ML-DFT (r2SCAN) gives ZnCu₃Ag₂Pd₁₄ (P1̄, #2) a reflectance at 550 nm of 63.2 %.
ML-DFT (r2SCAN) predicts that Ba3Sr13 (Amm2) has a reflectance at 550 nm of 66.6 %.
ML-DFT (r2SCAN) predicts that Co₄SnAsPd₁₂ (R3, #146) has a reflectance at 550 nm of 60.5 %.
ML-DFT (r2SCAN) gives Sr2PtAgCu4 (Pmmm) a reflectance at 550 nm of 50.5 %.
ML-DFT (r2SCAN) predicts that Sr₂PtCu (P2₁/m, #11) has a reflectance at 550 nm of 44.7 %.
ML-r²SCAN+rVV10 gives Sr₂S (P4/nmm, #129) a reflectance at 550 nm of 27.8 %.
ML-DFT (r2SCAN) predicts that La₂CoRh₄P₃ (P4̄m2, #115) has a reflectance at 550 nm of 47.0 %.
ML-DFT (r2SCAN) gives Ta₂Pd₉Ni (P4/mmm, #123) a reflectance at 550 nm of 61.8 %.
ML-DFT (r2SCAN) predicts that Sr₂Fe₂As₄Pd₁₂Pt₃Au₁₁ (P4/nmm, #129) has a reflectance at 550 nm of 55.8 %.
ML-DFT (r2SCAN) gives Nb₆CuSi (Amm2, #38) a reflectance at 550 nm of 58.9 %.
ML-DFT (r2SCAN) predicts that Sc₆RuSn₂ (P6̄2m, #189) has a reflectance at 550 nm of 42.4 %.
ML-DFT (r2SCAN) predicts that Co2PdRe2 (P-3m1) has a reflectance at 550 nm of 64.3 %.